Output of a DFT surrogate for materials that may not exist:

According to ML-r²SCAN+rVV10, Bi2Rb3SbTe6 (space group I-4m2, no. 119) has a G of 15.4 GPa.